{"compound": "NaLiTlBr3", "space_group": "R-3c", "method": "ML-G0W0 with spin-orbit coupling", "predicted band gap [eV]": 5.0}
{"compound": "BiGa15Se8S16", "space_group": "Cm", "method": "ML-HSEsol", "predicted band gap [eV]": 2.7}
{"compound": "In2MoGeSe6", "space_group": "C2/m", "method": "ML-HSE06 hybrid DFT", "predicted band gap [eV]": 0.3}
{"compound": "BaPb2TeS2", "space_group": "P-3m1", "method": "ML-DD-r²SCANH with spin-orbit coupling", "predicted band gap [eV]": 1.5}
{"compound": "Na3Sb", "space_group": "P63/mmc", "method": "ML-HSE06 hybrid DFT", "predicted band gap [eV]": 1.0}
{"compound": "Cs3Ca2F7", "space_group": "Pm-3", "method": "ML-HSE06 hybrid DFT", "predicted band gap [eV]": 8.5}
{"compound": "Li2Ba4SiTe3", "space_group": "Pmmn", "method": "ML-HSE06 hybrid DFT", "predicted band gap [eV]": 0.8}
{"compound": "PrAlO3", "space_group": "Pm-3m", "method": "ML-GW (G0W0@r²SCAN)", "remark": "4f levels left out", "predicted band gap [eV]": 5.5}